# Estimates from a network trained on simulations for materials that may not exist

ML-r2SCAN meta-GGA run on Yb on AlGaN2(10-10) finished: interface energy = -0.40 J/m^2
ML-r2SCAN meta-GGA run on YB2 deposited on diamond (111) finished: interface energy = 3.01 J/m^2